Values estimated by a neural network for possibly hypothetical materials (not simulated directly):

Cd1 Ge1 Nb2 O8 (C2/m) by ML-DFT (r2SCAN) => predicted band gap 3.3 eV
Li2In2Te3S (C2) by ML-r2SCAN+rVV10 => mean electron effective mass 0.3 m_e
Rb2Pb(MoO4)2 (R-3m), (10-11) surface, from the bulk band edges by ML-hybrid DFT (HSE06) => ionization energy 6.1 eV
amorphous Y0.55Al0.45O1.5 by ML-r2SCAN with HSE06's shift (remark: a learned potential made the glass; this method failed a lab check) => predicted Tauc gap 5.6 eV
Fe1 O5 Pb2 (Cmcm) by ML-hybrid DFT (HSE06) => predicted band gap 0.0 eV
LaPd5/6H-SiC(000-1) interface by ML-DFT (r2SCAN) => interface energy 0.6 J/m²
crystalline WZrN2 gate on a-HfO2, with 7 interfacial O atoms per nm² by ML-DFT (r2SCAN) (remark: a learned potential made the glass; this method failed a lab check) => effective work function 4.6 eV
hafnium(0001) on nickel germanide (011) by ML-r2SCAN+rVV10 (remark: this method failed a lab check) => work of separation 3.6 J/m²
GeO(OH)2 (C2/c) by ML-r2SCAN+U+rVV10 and HSE06 => electronic permittivity 2.7
copper aluminum oxide (01-12) (R-3m)/scandium oxide (100) (Ia-3) stack by ML-r2SCAN+rVV10 with HSE06 band edges => valence offset (film less substrate) 1.7 eV
bismuthyl fluoride (R-3m) by ML-DFT (r2SCAN) => formation energy -1.9 eV/atom
Pbcn W2C(010) on P63/m Ba4Ta2O9(0001) by ML-r2SCAN+rVV10 with HSE06 band edges (remark: this method failed a lab check) => electron barrier 2.7 eV
Li2AlGaI8 (Pmmn) by ML-DFT (r2SCAN) (remark: without LO-TO splitting) => highest zone-center phonon frequency 362 cm-1
AlSiSe3 (P-31m), (0001) surface, from the bulk band edges by ML-hybrid DFT (HSE06) => ionization energy 6.4 eV
β-Al1.5In0.5O3/β-Al1.25Ga0.75O3 on β-Al0.5Ga1.5O3(010) by an ML model of a dielectric-dependent hybrid with spin–orbit coupling (remark: this method failed a lab check) => hole barrier from the first layer into the second -0.2 eV
strontium (P6_3/mmc), Ca as a dilute alloying solute by ML-DFT (r2SCAN) => heat of solution from its element 0.3 eV
dihafnium silicide (211) (I4/mcm) contact on cesium bromide (110) (Pm-3m) by ML-r2SCAN+rVV10 with HSE06 band edges (remark: this method failed a lab check) => electron barrier 1.4 eV
monolayer GeS on TaN(100) by ML-r2SCAN+rVV10 with HSE06 band edges (remark: this method failed a lab check) => electron barrier 0.8 eV
dicobalt silicide (001) (Pnma) contact on neodymium oxysulfide (0001) (P-3m1) by ML-r2SCAN+rVV10 with HSE06 band edges (remark: this method failed a lab check; 4f levels left out) => electron barrier 1.4 eV
amorphous Fe77Ti23 oxide by ML-r2SCAN+rVV10 (remark: a learned potential made the glass) => formation energy -2.4 eV/atom
boron phosphide (110) (F-43m)/calcium peroxide (001) (I4/mmm) stack by ML-r2SCAN+rVV10 with HSE06 band edges => valence offset (film less substrate) 0.6 eV
Pt2Sn3/β-Ga2O3(100) interface by ML-DFT (r2SCAN) => interface energy 1.3 J/m²
LaCo (Pm-3m) by ML-DFT (r2SCAN) => phonon-limited resistivity at 300 K 30 μΩ cm
ZrIr2/β-Ga2O3(100) interface by ML-r2SCAN with HSE06 band edges (remark: this method failed a lab check) => electron barrier 0.3 eV
N2 O1 W1 Y4 (001) (Cmm2) by ML-RPBE => adsorption energy of N by RPBE -1.5 eV
thallium bromide (110) (Pm-3m)/tin dioxide (100) (P4_2/mnm) stack by ML-r2SCAN+rVV10 with HSE06 band edges => valence offset (film less substrate) 2.1 eV
Au1 In2 Pd6 (C2/m) by ML-DFT (r2SCAN) => formation energy -0.4 eV/atom
Al1 O3 Sb1 (10-12) (P6_322), from the bulk band edges by ML-DFT (r2SCAN) => ionization energy 6.4 eV
Co5 Os3 (Cmmm) by ML-DFT (r2SCAN) => bulk modulus 258 GPa
Cs2 I6 Na3 Rb1 (C2/m) by ML-r2SCAN+rVV10 => formation energy -1.6 eV/atom
amorphous SiO2/HfO2 with an oxide layer of 75% Lu and 25% Nd by ML-DFT (r2SCAN) (remark: a learned potential made the glass; this method failed a lab check; the HfO2 is largely crystalline) => threshold shift -0.33 V
Gd3 Ge2 Hf3 Ni9 P1 Ru3 (Pmmm) by ML-DFT (r2SCAN) => bulk modulus 165 GPa